Estimated by a model fitted to DFT

{"formula": "Sr3As4(110) (Fdd2)/MgO(100) (Fm-3m)", "xc": "ML-r2SCAN+rVV10", "separation work [J m⁻²]": 0.45}
{"formula": "Pb3O4(100) (Pbam)/ZrO2(110) (Fm-3m)", "xc": "ML-r2SCAN+rVV10", "separation work [J m⁻²]": 1.11}
{"formula": "Li(111) (Im-3m)/LaBO3(100) (Pnma)", "xc": "ML-r2SCAN+rVV10", "remark": "this method failed a lab check: work of separation", "separation work [J m⁻²]": 1.28}
{"formula": "I4/m Ti5Se4(110) on P-3m1 ThCu2P2(0001)", "xc": "ML-r2SCAN+rVV10", "remark": "this method failed a lab check: work of separation", "separation work [J m⁻²]": 0.93}
{"formula": "PdGe(101) (Pnma)/CuSe2(101) (Pnnm)", "xc": "ML-r2SCAN+rVV10", "separation work [J m⁻²]": 1.25}
{"formula": "BaGeO3(001) (P212121)/SrGa4O7(100) (C2/c)", "xc": "ML-r2SCAN+rVV10", "separation work [J m⁻²]": 1.48}
{"formula": "Ni(001)/CaTiO3(001)", "xc": "ML-r2SCAN+rVV10", "remark": "this method failed a lab check: a work of adhesion's change between two substrates", "ideal work of separation (W_sep) [J m⁻²]": 1.6}
{"formula": "Os(0001)/N-terminated tungsten carbide-structured TaN(10−12)", "xc": "ML-r2SCAN+rVV10", "remark": "this method has passed no lab check, and failed one on pairs that react", "ideal work of separation (W_sep) [J m⁻²]": 3.13}
{"formula": "Rb2O(111) (Fm-3m)/ZnSe(111)A (F-43m)", "xc": "ML-r2SCAN+rVV10", "separation work [J m⁻²]": 0.44}
{"formula": "PtGe(001) (Pnma)/YSi2(10-10) (P6/mmm)", "xc": "ML-r2SCAN+rVV10", "separation work [J m⁻²]": 2}
{"formula": "CuAu3(100) (Pm-3m)/Ca(100) (Fm-3m)", "xc": "ML-r2SCAN+rVV10", "separation work [J m⁻²]": 3.01}
{"formula": "Fe3Al(110) (Fm-3m)/VIr3(100) (Pm-3m)", "xc": "ML-r2SCAN+rVV10", "separation work [J m⁻²]": 5.36}
{"formula": "I-42d MgSiAs2(110) on I-42d AgInS2(110)", "xc": "ML-r2SCAN+rVV10", "separation work [J m⁻²]": 0.84}
{"formula": "I4/mcm Hf2Ge(101) on Pm-3m BaZrO3(100)", "xc": "ML-r2SCAN+rVV10", "remark": "this method failed a lab check: work of separation", "separation work [J m⁻²]": 1.73}
{"formula": "Ni3P(110) (I-4)/InAs(100) (F-43m)", "xc": "ML-r2SCAN+rVV10", "remark": "this method failed a lab check: work of separation", "separation work [J m⁻²]": 1.51}
{"formula": "Cr5B3(112) (I4/mcm)/LiCoO2(0001) (R-3m)", "xc": "ML-r2SCAN+rVV10", "remark": "this method failed a lab check: work of separation", "separation work [J m⁻²]": 1.15}
{"formula": "CoSi(100) (P213)/V8N(100) (P42/mnm)", "xc": "ML-r2SCAN+rVV10", "separation work [J m⁻²]": 4.92}
{"formula": "YB4(001) (P4/mbm)/NbAs(001) (I41md)", "xc": "ML-r2SCAN+rVV10", "separation work [J m⁻²]": 4.53}
{"formula": "NbSi2(10-10) (P6222)/LaInO3(001) (Pnma)", "xc": "ML-r2SCAN+rVV10", "remark": "this method failed a lab check: work of separation", "separation work [J m⁻²]": 2.37}
{"formula": "P21/c MoO2(10-1) on Pnma Ir3Si4(100)", "xc": "ML-r2SCAN+rVV10", "separation work [J m⁻²]": 2.13}
{"formula": "Ru(0001)/Ti-terminated Ti2SC(0001)", "xc": "ML-r2SCAN+rVV10", "remark": "this method has passed no lab check, and failed one on pairs that react", "ideal work of separation (W_sep) [J m⁻²]": 5.33}
{"formula": "P63/mmc Cr2AlC(0001) on Fm-3m PtIn2(110)", "xc": "ML-r2SCAN+rVV10", "separation work [J m⁻²]": 3.27}
{"formula": "P-3m1 SrZn2As2(10-11) on Pnnm In4Se3(100)", "xc": "ML-r2SCAN+rVV10", "separation work [J m⁻²]": 0.76}
{"formula": "Pt2Ge3(100) (Pnma)/LaPd3(111) (Pm-3m)", "xc": "ML-r2SCAN+rVV10", "separation work [J m⁻²]": 2.61}
{"formula": "Pm-3m BaNbO3(100) on Cmcm ZrSi2(001)", "xc": "ML-r2SCAN+rVV10", "separation work [J m⁻²]": 1.63}
{"formula": "ZrN(100) (Fm-3m)/Bi(01-12) (R-3m)", "xc": "ML-r2SCAN+rVV10", "separation work [J m⁻²]": 1.29}
{"formula": "Nd(0001) (P63/mmc)/Ga2Se3(010) (Cc)", "xc": "ML-r2SCAN+rVV10", "remark": "this method failed a lab check: work of separation", "separation work [J m⁻²]": 2.02}
{"formula": "Cu3Au(111) on BN(0001) (layered boron nitride structure)", "xc": "ML-r2SCAN+rVV10", "remark": "this method failed its lab check", "ideal work of separation (W_sep) [J m⁻²]": 0.47}
{"formula": "Ti(0001)/C54-structured TiSi2(111)", "xc": "ML-r2SCAN+rVV10", "remark": "this method has passed no lab check, and failed one on pairs that react", "ideal work of separation (W_sep) [J m⁻²]": 3.87}
{"formula": "P42/mnm RuO2(110) on Immm LiC(101)", "xc": "ML-r2SCAN+rVV10", "remark": "this method failed a lab check: work of separation", "separation work [J m⁻²]": 1.37}
{"formula": "Pm-3m HfRu(100) on I4/mcm Fe2B(001)", "xc": "ML-r2SCAN+rVV10", "separation work [J m⁻²]": 4.74}
{"formula": "Zr(0001) (P63/mmc)/ZnCN2(110) (I-42d)", "xc": "ML-r2SCAN+rVV10", "remark": "this method failed a lab check: work of separation", "separation work [J m⁻²]": 2.35}